However they are worded, all statements below give machine-learned estimates of the named method's results, not calculations or measurements. Some random noise has been added.

Evaluating the complex binding energy (sum of the two neutral formation energies minus that of the neutral pair) for the Ag interstitial next to an extra Co atom between lattice sites in AlAs with surrogate HSE06 gives about 0.4 eV.
Surrogate r2SCAN | Ag(111) on sinoite-type Si2N2O(010) with 2.3e14 atoms/cm² of Si trapped beneath the film (remark: not checked against measurements) | work of separation (relaxed, with the impurity staying on whichever surface gives the lower energy) | about 1.1 J/m²
Our surrogate HSE06 estimate of the neutral complex binding energy for one Sb atom in place of a host Se atom in the first coordination shell of the S_Se substitutional defect in zinc-blende ZnSe is 0.2 eV.
If surrogate HSE06 is used for Cl at an interstitial site as a nearest neighbour of Au at an interstitial site in rutile GeO2 (remark: all defects neutral), the resulting pairwise binding energy is 1.57 eV.
Density functional theory with surrogate r2SCAN puts the interfacial segregation energy for Te substituting for Si at the boundary between SiGe(001) and a film of V3Si (remark: an idealized interface) at -1.7 eV.
For interstitial Zr where TaGe2 meets Ge(111) (remark: an idealized interface), surrogate r2SCAN gives the interface segregation energy (lowest-energy interface site minus semiconductor bulk site) as -2.9 eV.
With surrogate r2SCAN, the segregation energy per atom (most stable interface position minus a position inside the semiconductor) for the Zn-on-Si substitution at the interface between Cr3Si and SiGe(110) (remark: an idealized interface) is about -1.1 eV.
The surrogate r2SCAN+rVV10 value of the relaxed separation energy per unit area for the Ir(001)/ruthenium diboride-type RuB2(110) junction incorporating F at a coverage of 0.42 ML (remark: this method has passed no lab check, and failed one on pairs that react) is about 1.2 J/m2.
